crystal  space group  functional  result
GaRh(BO3)2  R-3  ML-r2SCAN shifted to the HSE06 gap  V-number 30.1
Al₂Co₃Nb  P4/mmm, tetragonal  ML-DFT (r2SCAN)  Poisson's ratio ν 0.227